Approximate values from a learned model for materials that may not exist.

We ran ML-DFT (r2SCAN) on Sn6Cu3Ta10HfO35 (C2/m) and found that its interband ε2 (5 eV) is 4.2. We ran ML-DFT (r2SCAN) on Mg4FeRh (I422) and found that its interband ε2 (5 eV) is 4.6.